Estimated by a model fitted to DFT

rhombohedral LaAlO3 (R-3c), gallium interstitial migration, q = +1 by ML-predicted r2SCAN => migration barrier 1.18 eV
β-Ga2O3 (C2/m), antimony interstitial migration, q = +1 by ML-predicted r2SCAN => migration barrier 0.55 eV
zinc blende BN (F-43m), selenium interstitial migration, q = +1 by ML-estimated r2SCAN => migration barrier 2.5 eV
wurtzite ZnO (P6_3mc), cobalt interstitial migration, q = +3 by surrogate r2SCAN => migration barrier 1.06 eV
tetragonal SnO (P4/nmm), iron interstitial migration, q = 0 by surrogate HSE06 => migration barrier 0.6 eV
anatase TiO2 (I4_1/amd), tungsten interstitial migration, q = +3 by estimated r2SCAN => migration barrier 1.88 eV
ZrO2 (P21/c), Cr migration by the interstitial mechanism, monoclinic, charge 0 by ML-HSE06 => migration barrier 2.46 eV
rutile GeO2 (P4_2/mnm), diffusion of the N_{O}-V_{O} complex, q = +3 by ML-estimated r2SCAN => migration barrier 2.27 eV